README: all listed values are machine-learned estimates of what the stated method would give and should not be cited as calculations or measurements. Some random noise has been added.

Estimated r2SCAN predicts the work of separation for Hf(0001) on Fe2P-type Pd2Si(11-21) with 1.00 ML of Cr between them (remark: not checked against measurements) to be 3.0 J/m2.
At the estimated r2SCAN level, the interfacial work of separation for a film of NiAl(110) on Ti2N(110) (anti-rutile structure) with 4.8e14 O atoms per square centimetre at the interface (remark: not checked against measurements) is 1.3 J/m2.
With exchange and correlation described by estimated r2SCAN, the work of separation (relaxed, with the impurity staying on whichever surface gives the lower energy) for the Ag(001)/IrO2(101) (rutile structure) boundary decorated with Cr at 1.08 monolayer coverage (remark: not checked against measurements) is 2.1 J/m².
Going by estimated r2SCAN, the relaxed interfacial work of separation for an interface holding 6.5e14 N atoms per square centimetre between Mo(110) and Mo-ended CuAl2-type Mo2B(001) (remark: not checked against measurements) should be about 4.1 J/m2.
Using estimated HSE06, we find that the pair stabilization energy (energy saved by combining two neutral defects into a neutral complex) for an interstitial H atom with one Zr atom in place of a host Hf atom as its nearest neighbour in polar orthorhombic HfO2 is 1.4 eV.
Using estimated r2SCAN, we find that the relaxed separation energy per unit area for Al(111)/C49-type TiSi2(010) with 8.0 atoms/nm² of Al between film and substrate (remark: not checked against measurements) is 1.7 J/m2.
Applied to InGaZnO4 (P2/m) with Re on the In sublattice sitting right next to the O_i defect, estimated HSE06 gives the binding energy (drop in energy from two distant neutral defects to one neutral pair) as 1.1 eV.
The binding energy (cost of moving the two defects far apart, all species neutral) for silicon with substitutional Zn on the Si site sitting right next to substitutional B, according to estimated HSE06, is 0.8 eV.
Applied to one B atom in an interstitial position at the buried interface of HfGe2 (C49)-covered Si(001) (remark: an idealized interface), estimated r2SCAN gives the interfacial dopant segregation energy as -2.81 eV.
System: ZrO2(001) (tetragonal zirconia structure) covered first with an amount of O equivalent to 0.45 ML and then with CuAu(101) (remark: this method failed a lab check: a work of adhesion's change between two substrates); functional: estimated r2SCAN+rVV10; work of adhesion (energy per area to part the interface into relaxed surfaces, leaving the impurity where the energy is lower): about 1.27 J/m2.
Method: estimated HSE06; property: binding energy; structure: the Li-on-Cd substitution immediately neighbouring C at a site normally held by Cd in zinc-blende CdTe (remark: all defects neutral); value: 1.42 eV.
Based on estimated HSE06, the pair binding energy for substitutional Mg on the W site and a single Cl interstitial in adjacent positions in the WSe2 (P63/mmc) lattice (remark: all defects neutral) is estimated at 0.9 eV.
For a defect pair in orthorhombic Si2N2O with the Hf interstitial next to a single F interstitial, estimated HSE06 gives the defect-pair binding energy (all species neutral, positive for attraction) as about 5.8 eV.
